Surrogate-model predictions for known or invented materials.

At the ML model of a dielectric-dependent hybrid+SOC level, LaScO3/YGaO3 on LaAl0.5Ga0.5O3(001) (remark: this method failed a lab check) shows a valence-band edge of the first layer above that of the second layer of 0.33 eV. At the ML model of a dielectric-dependent hybrid+SOC level, a K₀.₅Na₀.₅Ta₀.₂₅Nb₀.₇₅O₃/Y₀.₅Bi₀.₅Sc₀.₇₅Lu₀.₂₅O₃ heterostructure on Ba₀.₅Sr₀.₅Hf₀.₂₅Sn₀.₇₅O₃(001) (remark: this method failed a lab check) shows a valence-band edge of the first layer above that of the second layer of -0.61 eV. At the ML model of a dielectric-dependent hybrid+SOC level, β-Al1.25Ga0.75O3/β-Al0.5In0.5GaO3 on β-AlIn0.25Ga0.75O3(001) (remark: this method failed a lab check) shows a valence-band edge of the first layer above that of the second layer of -0.46 eV. According to an ML model of a dielectric-dependent hybrid+SOC, NaTaO3/LaScO3 on KTa0.5Nb0.5O3(001) (remark: this method failed a lab check) has a valence-band edge of the first layer above that of the second layer of -0.12 eV. At the ML model of a dielectric-dependent hybrid+SOC level, a β-(AlₓIn₁₋ₓ)₂O₃ (x = 0.75)/β-(AlₓGa₁₋ₓ)₂O₃ (x = 0.625) heterostructure on β-Al₁.₅In₀.₅O₃(001) (remark: this method failed a lab check) shows a valence-band edge of the first layer above that of the second layer of -0.07 eV. According to an ML model of a dielectric-dependent hybrid+SOC, a CaGeO₃/KTaₓSb₁₋ₓO₃ (x = 0.5) heterostructure on KTaO₃(001) (remark: this method failed a lab check) has a valence-band edge of the first layer above that of the second layer of 0.42 eV. According to an ML model of a dielectric-dependent hybrid+SOC, a PbZrₓSn₁₋ₓO₃ (x = 0.25)/LaₓY₁₋ₓScO₃ (x = 0.5) heterostructure on PrScO₃(001) (remark: this method failed a lab check) has a valence-band edge of the first layer above that of the second layer of 0.57 eV. At the ML model of a dielectric-dependent hybrid+SOC level, an YₓBi₁₋ₓScO₃ (x = 0.5)/LaₓBi₁₋ₓScO₃ (x = 0.5) heterostructure on YLuO₃(001) (remark: this method failed a lab check) shows a valence-band edge of the first layer above that of the second layer of 0.12 eV. At the ML model of a dielectric-dependent hybrid+SOC level, a PbTiO₃/YₓBi₁₋ₓScO₃ (x = 0.5) heterostructure on LaGaO₃(001) (remark: this method failed a lab check) shows a valence-band edge of the first layer above that of the second layer of 0.12 eV. According to an ML model of a dielectric-dependent hybrid+SOC, a PbZrO₃/LaScO₃ heterostructure on La₀.₅Bi₀.₅InO₃(001) (remark: this method failed a lab check) has a valence-band edge of the first layer above that of the second layer of 0.76 eV. At the ML model of a dielectric-dependent hybrid+SOC level, a NaₓAg₁₋ₓNbO₃ (x = 0.5)/BaTiO₃ heterostructure on Sr₀.₅Pb₀.₅TiO₃(001) (remark: this method failed a lab check) shows a valence-band edge of the first layer above that of the second layer of 0.33 eV. According to an ML model of a dielectric-dependent hybrid+SOC, an AgTaO₃/LaAlₓSc₁₋ₓO₃ (x = 0.75) heterostructure on SrTiO₃(001) (remark: this method failed a lab check) has a valence-band edge of the first layer above that of the second layer of 0.72 eV.